Output of a DFT surrogate for real and hypothetical materials:

Task: estimate the ML-r2SCAN + SOC result for HgTeCl (space group C2/m).
Answer: spin splitting of the valence band 0.00 meV

Q: What does ML-r2SCAN + SOC give for SrAlSiH (space group P3m1)?
A: The spin splitting of the valence band is 0.10 meV.

Q: What does ML-r2SCAN + SOC give for Cs6Ba3CaPa2Te12 (space group P2)?
A: The spin splitting of the valence band is 0.30 meV.

Q: What does ML-r2SCAN + SOC give for Ge<sub>12</sub>H<sub>12</sub>N<sub>2</sub>O<sub>5</sub>S (space group P-1, no. 2)?
A: The spin splitting of the valence band is 0.00 meV.